Machine-learning estimates for real and hypothetical materials (not first-principles results).

We ran ML-DFT (r2SCAN) on hexagonal Mo2OsC3 in P-62m, no. 189 and found that its estimated band gap is 0.0 eV.

When Pt2Ge(10-11)/TeO2(100) is calculated with ML-r2SCAN+rVV10 (remark: this method failed a lab check), the work of separation is 0.9 J/m².